This document contains no calculations or measurements, only machine-learned estimates of what each named method would give. Some random noise has been added.

Going by ML-estimated DFT-HSE06, the binding energy (positive if they attract) (between neutral defects) for the vacancy–iron complex (V_As–Feᵢ) in B3 AlAs should be 2.4 eV.
For O-site H adjacent to O-site F in tetragonal tin monoxide, the E$_{bind}$ (neutral defects, energy released on pairing) expected from ML-estimated DFT-HSE06 is 0.46 eV.
The pair binding energy for neutral defects (positive if bound) that ML-estimated DFT-HSE06 assigns to a complex of gallium-site lithium and arsenic-site sulfur in zinc-blende gallium arsenide is 2.34 eV.
Q: What is the ML-estimated DFT-HSE06 E<sub>bind</sub> (neutral defects, positive if bound) for C on W's site next to interstitial Li in 2H-WSe2 (P63/mmc)? A: about 1.9 eV.
For a system consisting of a defect pair of the sulfur interstitial and interstitial oxygen (S_i–O_i) in Cu2O (Pn-3m), the ML-estimated DFT-HSE06 binding energy of the complex (positive if bound) for neutral defects is 0.9 eV.
The ML-estimated DFT-HSE06 prediction for the binding energy (neutral pair from neutral constituents, positive means attraction) of N in an interstitial position adjacent to Bi incorporated on the C sublattice in 3C-SiC (F4̄3m) is 1.6 eV.
We report the ML-estimated DFT-HSE06 Eb (isolated defects minus complex) for neutral defects for the (Ta_Ga + V_O) complex in beta-gallium sesquioxide as -0.50 eV.
The short answer is that the ML-estimated DFT-HSE06 binding energy Eb for neutral pair from neutral constituents (positive = bound) for the S_i-O_i complex in CuAu-I ordered InGaAs2 (P-4m2, long-range-ordered alloy) is about 0.3 eV.
In the case of a S–Ni defect pair (S_As–Ni_i) in zinc-blende AlAs, the binding energy (positive if they attract) (between neutral defects) from ML-estimated DFT-HSE06 is 0.4 eV.
